At the ML-HSE level, Cs2AgCrBr6 (Fm-3m) shows an estimated electronic band gap of 2.0 eV.
At the ML-HSE level, LuAgTe2 (P-3m1, trigonal) shows an estimated electronic band gap of 1.2 eV.
At the ML-HSE level, KCaAsTe3 (Pbcn, orthorhombic) shows an estimated electronic band gap of 1.4 eV.
According to ML-DD-r2SCANH with spin-orbit coupling, BeSi2O5 (Ccc2, orthorhombic) has an estimated electronic band gap of 10.5 eV.
According to ML-HSE, C6H14N4O2 (C2/c, monoclinic) has an estimated electronic band gap of 6.2 eV.
According to ML-HSE, Sm3CuGeS7 (P63, hexagonal) (remark: 4f levels left out) has an estimated electronic band gap of 2.7 eV.
According to ML-DD-r2SCANH with spin-orbit coupling, In2Bi6TeSe3O8 (Pmc21, orthorhombic) has an estimated electronic band gap of 1.3 eV.
At the ML-HSE level, SrGa2MoO7 (Pm, monoclinic) shows an estimated electronic band gap of 4.0 eV.
According to ML-HSE, Cs4Au3Br (R-3m) has an estimated electronic band gap of 2.4 eV.
At the ML-HSE level, TaCo4Mn (F-43m, cubic) shows an estimated electronic band gap of 0.0 eV.
At the ML-HSE level, Cs2LiYI6 (Fm-3m, cubic) shows an estimated electronic band gap of 4.0 eV.
According to ML-HSE, Sm6V6CuNiTe12 (Pmc21, orthorhombic) (remark: 4f levels left out) has an estimated electronic band gap of 0.7 eV.
According to ML-HSE, CuHg(SO3)2 (P21/c) has an estimated electronic band gap of 3.5 eV.
At the ML-GW (G₀W₀@r2SCAN) level, Cs3ScS3 (C2/m, monoclinic) shows an estimated electronic band gap of 4.6 eV.
At the ML-GW (G₀W₀@r2SCAN) level, TaCN3 (F-43c, cubic) shows an estimated electronic band gap of 2.3 eV.
According to ML-HSE06 with spin-orbit coupling, HfNi4As4 (C2/m, monoclinic) has an estimated electronic band gap of 0.0 eV.
At the ML-HSE level, RbSr2Cr2F11 (I4/mmm, tetragonal) shows an estimated electronic band gap of 5.8 eV.
According to an ML model of an optimally tuned hybrid with spin-orbit coupling, RbMgCuPO4 (P32, trigonal) has an estimated electronic band gap of 5.3 eV.
At the ML-HSE level, Cu3Mn9O16 (C222, orthorhombic) shows an estimated electronic band gap of 1.6 eV.
According to ML-HSE, CsPtRh3O8 (P63/mmc, hexagonal) has an estimated electronic band gap of 0.1 eV.
At the ML-HSE level, HfSc2TiAl2O10 (Pbam, orthorhombic) shows an estimated electronic band gap of 4.6 eV.
At the ML-HSE level, CsNbOBr4 (C2) shows an estimated electronic band gap of 2.8 eV.
According to ML-HSE, Ra2GeS4 (Pnma) has an estimated electronic band gap of 3.4 eV.
According to ML-HSE, Al4Cu9P8Pd3 (R-3m) has an estimated electronic band gap of 0.0 eV.
At the ML-GW (G₀W₀@r2SCAN) level, Mg2GeSiP4 (I-4, tetragonal) shows an estimated electronic band gap of 2.4 eV.
At the ML-HSE level, Ba2ZnVO6 (Fm-3m, cubic) shows an estimated electronic band gap of 0.0 eV.
At the ML-HSE level, ZnGa2SnP4 (I-42m, tetragonal) shows an estimated electronic band gap of 2.0 eV.
According to ML-DD-r2SCANH with spin-orbit coupling, CaAgP3O9 (P63/m, hexagonal) has an estimated electronic band gap of 7.6 eV.
According to ML-HSE, ordered PrAs0.75P0.25 (Cmmm, orthorhombic) (remark: 4f levels left out) has an estimated electronic band gap of 0.0 eV.
At the ML-HSE level, TcNi2AgS4O2 (P-6m2, hexagonal) shows an estimated electronic band gap of 0.2 eV.
At the ML-HSE level, LaCu2Ni3Sn2Rh (P4/nmm, tetragonal) shows an estimated electronic band gap of 0.0 eV.
According to ML-HSE, SnOBr2 (Pna21, orthorhombic) has an estimated electronic band gap of 3.0 eV.